Estimates from a network trained on simulations for possibly hypothetical materials (not first-principles results).

crystal  space group  method  remark  predicted band gap [eV]
C4H9FNO3P  P212121  ML-DD-RSH-CAM with spin-orbit coupling  -  10.3
hexagonal MgSe  #194  ML-GW (G₀W₀@r2SCAN)  -  3.9
rhombohedral In2Sn2Te7Pb2  #160  ML-HSE06  -  0.0
orthorhombic NdBO3  #43  ML-HSE06  4f levels left out  6.5
orthorhombic Ga4GeSiAs4  #44  ML-HSE06+D3  -  1.4
monoclinic Ba2CuAsO  #11  ML-HSE06  -  1.1
triclinic Ca3Nd3V4CdFe3O23  #2  ML-HSE06  4f levels left out  3.5
triclinic B13H14ClP5  #2  ML-HSE06  -  4.4
monoclinic Rb5Mg6Au3S6O14  #15  ML-HSE06  -  3.6
monoclinic YInGeTe3  #11  ML-HSE06  -  0.9
cubic Fr2AgYbCl6  #225  ML-HSE06  -  2.5
monoclinic K2Sc6VSe12  #11  ML-HSE06  -  1.1